rhombohedral GeSb₂Te₄ (0001)/tetragonal Bi₂O₂Se (101) heterointerface; ML-r2SCAN+rVV10 with HSE06 band edges; valence band lineup (GeSb₂Te₄ measured from Bi₂O₂Se): 0.27 eV
cubic Pd₇Rh₃ (space group Im3̄m, no. 229), (211) surface plane; ML-r2SCAN; work function: 4.84 eV
hexagonal Al₅PbS₅ (space group P6̄2m, no. 189); ML-r2SCAN; ρ(300 K): 37.8 uOhm cm
triclinic C₁₀H₁₀N₂S₆ (space group P1̄, no. 2), N vacancy defect (v(N)); ML-HSE06 (remark: further charges may be stable); (0/-) CTL above the VBM: 2.22 eV
orthorhombic GeHf₄N₂ (space group Cmcm, no. 63); ML-r2SCAN; modulus of elasticity in shear: 102 GPa
rhombohedral Ge₂NiO₂₄P₆Ti₃ (space group R3, no. 146); ML-HSE06; estimated band gap: 3.60 eV
Mn3Cr16Ga4Rh (space group Pm), (011) surface; ML-r2SCAN; work function: 4.13 eV
amorphous Al57Si37Ti6 oxynitride with 37% N; an ML model of a learned potential; ρ_mass: 2.90 g/cc
glassy Si–H (82 at.% Si and 18 at.% H, mass density 2.240 g cm⁻³); ML-r2SCAN+rVV10 (remark: a learned potential made the glass); formation energy E_f: 0.25 eV atom⁻¹
cubic Cu₂PbSc (space group Fm3̄m, no. 225), Cu hopping between interstitial positions, path: the easiest; ML-r2SCAN on a learned potential's paths; migration barrier: 0.06 eV
cubic TiIr₃ (100)/Ba₂PtF₆ (100) [Cmce] interface; ML-r2SCAN+rVV10 (remark: this method failed a lab check); work of interfacial separation: 1.46 J m⁻²
Fm-3m KCl(100) on Fd-3m Ge(110); ML-r2SCAN+rVV10 (remark: this method failed a lab check); work of interfacial separation: 0.18 J m⁻²
orthorhombic O₄SrY₂ (space group Cmcm, no. 63), N-on-O substitution (N(O)); ML-r2SCAN with HSE06 band edges (remark: further charges may be stable); (+/0) CTL above the VBM: 1.02 eV
film of Nb₃Rh on a-Al₂O₃; ML-r2SCAN (remark: a learned potential made the glass; this method failed a lab check); EWF: 3.95 eV
Sr4HoNp2OsO13 (space group P-1), (10-1) surface; ML-r2SCAN (remark: 4f levels left out); ionization potential (IP): 3.98 eV
monoclinic Br₂Cl₃K₁₀Se₄Te₆Tl₁₅ (space group C2/m, no. 12); ML-r2SCAN+rVV10; estimated band gap: 1.11 eV
TiH₂/Si (100), with interfacial In; ML-r2SCAN; interfacial energy: 1.20 J m⁻²
CuZn (110)/YTaO₄ (1̄11) interface; ML-r2SCAN+rVV10 with HSE06 band edges; Schottky barrier height for electrons: 1.73 eV
orthorhombic As₂CaO₆ (space group Pnma, no. 62); ML-r2SCAN; bulk modulus: 166 GPa
HfTe₂/1L SnO contact; ML-r2SCAN+rVV10; W_ad (unrelaxed): 0.20 J m⁻²
TiSe₂/1L Bi₂Te₃ contact; ML-r2SCAN+rVV10 with HSE06 band edges (remark: this method failed a lab check); Schottky barrier height for electrons: 0.26 eV
hexagonal Cd₃CeP₃ (space group P6₃/mmc, no. 194); ML-HSE06; estimated band gap: 1.32 eV
orthorhombic Ti₂V₃Zn₃ (space group Pmmm, no. 47); ML-r2SCAN, quasi-harmonic to first order; average linear CTE at 300 K (r2SCAN): 11.0 ppm/°C
rhombohedral Ga₄Ge₃ (space group R3̄m, no. 166); ML-r2SCAN; formation enthalpy: 0.07 eV atom⁻¹